ML-r2SCAN meta-GGA gives Sc$_2$SnS$_5$ (R-3c) (temperature: 300) an isotropic average of the lattice thermal conductivity tensor at room temperature without isotopic disorder (phonon Boltzmann equation, r2SCAN meta-GGA) of 4.9 W/(m K).

ML-r2SCAN meta-GGA predicts that InGa$_3$Sn$_2$S$_8$ (F-43m) (at 300 K) has a κ$_{lat}$ without phonon-isotope scattering of 1.10 W/(m K).

ML-r²SCAN+U gives Gd2TaO5 (Cm) (at 300 K) a κ$_{lat}$ without phonon-isotope scattering of 5.5 W/(m K).

ML-r2SCAN meta-GGA gives Ra$_3$MoO$_6$ (R-3) (at 300 K) a κ$_{lat}$ without phonon-isotope scattering of 1.79 W/(m K).